Estimates, from a fitted model

For each compound: ML-estimated volume per atom [Å³/atom]; ML-estimated total thermal conductivity [W/(m K)]; ML-estimated polycrystalline Young's modulus [GPa]; ML-estimated formation enthalpy [eV per atom]; ML-estimated bulk modulus [gigapascals]
As3Cl2F16 = 16.22 1.28 12.7 -1.86 8.8
V2H5C3Ag2O2F5 (P21) = 11.75 1.14 29.2 -1.28 24.3
holmium potassium oxide (HoKO2) = 15.94 5.3 139 -3.10 86
SmFe3Au4O12 = 12.10 4.00 141 -1.21 152
cesium gold gallium bromide (Cs3Au1.94Ga0.06Br11) = 35.8 0.381 12.7 -0.94 10.7
MgMn2V2P2O13 = 11.81 2.40 113 -2.51 92
SH4FeAsO4·H2O (Pc, monoclinic) = 10.07 1.25 42.2 -1.03 37.8
CsH9O5 = 10.25 1.21 22.4 -1.17 15.9
C2H2Cl2S3O6F6 = 14.84 1.14 11.9 -1.10 8.6
Li2MnV4O12 = 12.28 2.40 81 -2.40 68
PrB2Co3 = 11.57 28.9 266 -0.39 191
Nd3Be7Sb4 = 18.01 17.1 135 -0.50 83
PrAlS3 = 20.7 1.40 97 -1.89 83
Co-Au compound Co0.8Au0.2 (P6_3/mmc, hexagonal) = 12.27 59 183 0.05 179
LaNiBC = 13.78 21.6 154 -0.49 136
H4FeNF3 (Pm-3m, cubic) = 8.93 2.13 49.6 -1.44 36.0
lutetium platinum molybdenum oxide (Lu2PtMo2O10) = 12.76 2.44 125 -2.46 130
Ba2Re2O7 = 13.79 2.75 171 -2.39 144
Ba8H2As5B2 = 29.9 1.16 45.7 -0.93 31.3
SnH6Au2Li6O4 (C2/c, monoclinic) = 11.43 1.69 45.5 -1.07 32.7
LaLiSO = 17.39 3.37 106 -2.75 73
aluminum gallium silver antimonide (AlGa3Ag3Sb5) = 25.0 1.65 67 -0.13 56
SrIr2O4 = 12.34 5.7 153 -1.51 173
Ni2Be2OF6 = 10.33 3.93 120 -2.73 92